Machine-learning estimates for materials that may not exist

AlV2Co3Ni6 (No. 148) / ML-r2SCAN / average imaginary part of the interband relative permittivity (800–2500 nm) 53